compound & space group & theory & remark & result \\
\hline
Zr-ended Zr2SnC(0001) (211 MAX structure) with a Pt(001) overlayer & - & ML-r²SCAN+rVV10 & this method failed a lab check & separation work 6.10 J/m^2 \\
CoPtZnAl & F-43m & ML-r2SCAN & - & Drude plasma energy ħΩ_p 4.81 eV \\
copper containing dissolved bismuth at 900 kelvin & - & ML-r2SCAN & - & free energy of grain boundary segregation -1.00 eV \\
TcGa2Sn & P42/mnm & ML-r²SCAN+rVV10 & - & electron effective mass m* 0.70 m_e \\